Estimates, from a fitted model

Each compound, then its ML-estimated Debye temperature Θ_D [K]
Rb4Ta6O17, 360
Tb2OsP2, 300
Sc0.6Ru0.4, 320
HoAgAu, 230
STa2Fe, 310
Sr0.25Mg0.75Ge2Ru2, 320
La3Ni4Sn13, 240
Y3Co4In13, 260